Surrogate-model predictions

monoclinic HfO2 (P21/c), F on O's site next to Te on O's site by surrogate hybrid DFT (HSE06) → binding energy (positive if they attract) (F_O(+1) + Te_O(+4) → F_O–Te_O(+5)) -0.42 eV